Estimates, from a fitted model

# ML-estimated highest phonon frequency [cm-1]; ML-estimated Debye θ [K]; ML-estimated Young's modulus [gigapascals]; ML-estimated thermal conductivity [W/(m K)]; ML-estimated fusion temperature [K]
Eu2Mg4MnSb4O18 = 790 487 190 3.6 1764
Ba0.86Sr0.14MoO4 = 900 300 70 3.1 1712
Cs2RuBr6 = 240 110 14.7 0.56 785
Ca(InSe2)2 = 240 200 44.8 1.2 1217
Eu0.8Ge0.2Se = 170 222 68 1.4 1675
K3CoB2O6 = 1200 366 57 2.1 1182
Au2Te4O11 = 810 272 91 2.3 962
Cr0.06Sb1.94Te3 = 170 162 46.3 1.1 851
Ba2SrOsO6 = 770 313 111 1.8 2034
In0.99Sb0.01 = 110 112 16.2 66 404
BaCaO2 = 340 391 129 3.0 2335
VI3O = 700 133 21.4 0.73 632
Ca2NiSe3 = 260 259 64 1.7 1493
AlNa2HGe3O9 = 1400 418 75 2.7 1169
SrAgAsO4 = 850 310 74 1.6 1330
CoSb2S2O4Cl0.5F11.5 = 1300 179 16.5 0.9 417